Surrogate-model predictions

compound & symmetry & case & method & long-range migration barrier [eV] \\
\hline
SiC & F-43m & Cl hopping via vacancies, 3C, on Si's site, paired with a vacancy of Si, charge 0 & ML-predicted r2SCAN & 4.64 \\